According to ML-r²SCAN with HSE06 band edges, the Sc2Pt/SiGe(110) contact (remark: this method failed a lab check) has an electron barrier of 0.49 eV. According to ML-r²SCAN+rVV10 with HSE06 band edges, Fd-3m Pd13Te3(100) on I4/mmm CaO2(001) (remark: this method failed a lab check) has an electron barrier of 3.15 eV. At the ML-r²SCANh level, Ti6Sc4Y2O21 (space group No. 198) shows a predicted band gap of 4.58 eV. According to ML-r²SCAN+rVV10 with HSE06 band edges, tetragonal BaCu2O2(100) with a monoclinic Ni3Sn4(100) overlayer (remark: this method failed a lab check) has an electron barrier of 1.02 eV. At the ML-r²SCAN on a learned potential's paths level, Ag_i diffusion in AlAgSe2 (space group No. 122) (ion charge: 1, path: the easiest) shows a migration barrier of 0.03 eV. At the ML-r²SCAN with HSE06 band edges level, the Rh2P/diamond(100) contact (remark: this method failed a lab check) shows an electron barrier of 4.50 eV. According to ML-r²SCAN+rVV10, BiZnTl2Nb2TiO11 (space group No. 5) has a hole mass of 2.03 m_e. According to ML-DFT-r2SCAN, SnAl2Nb2GeN (space group No. 6) has a predicted band gap of 0.00 eV.